{"formula": "pentatungsten trisilicide/gallium nitride (000-1) contact", "xc": "ML-r²SCAN with HSE06 band edges", "remark": "this method failed a lab check", "n-type Schottky barrier height [eV]": 0.28}
{"formula": "trimolybdenum silicide/InGaP2(110) contact", "xc": "ML-r²SCAN with HSE06 band edges", "remark": "this method failed a lab check", "n-type Schottky barrier height [eV]": 0.76}
{"formula": "YSn3 on 4H-SiC(000-1)", "xc": "ML-r²SCAN with HSE06 band edges", "remark": "this method failed a lab check", "n-type Schottky barrier height [eV]": 2.32}
{"formula": "VSn2 on GaN(0001)", "xc": "ML-r²SCAN with HSE06 band edges", "remark": "this method failed a lab check", "n-type Schottky barrier height [eV]": 0.57}
{"formula": "magnesium/gallium nitride (10-10) contact", "xc": "ML-r²SCAN with HSE06 band edges", "remark": "this method failed a lab check", "n-type Schottky barrier height [eV]": 1.21}
{"formula": "dizirconium silicide/CdZnTe2(110) contact", "xc": "ML-r²SCAN with HSE06 band edges", "remark": "this method failed a lab check", "n-type Schottky barrier height [eV]": 0.43}
{"formula": "cobalt monosilicide/4H-SiC(0001) contact", "xc": "ML-r²SCAN with HSE06 band edges", "remark": "this method failed a lab check", "n-type Schottky barrier height [eV]": 1.36}
{"formula": "Hf2Ga3/beryllium telluride (110) contact", "xc": "ML-r²SCAN with HSE06 band edges", "remark": "this method failed a lab check", "n-type Schottky barrier height [eV]": 1.71}